# ML estimates

We ran an ML model of a dielectric-dependent hybrid + spin-orbit coupling on the β-(AlxIn1−x)2O3 (x = 0.75)/β-(AlxGa1−x)2O3 (x = 0.625) heterojunction on β-Al0.5Ga1.5O3(010) (remark: this method failed a lab check) and found that its hole barrier from the first layer into the second is -0.16 eV.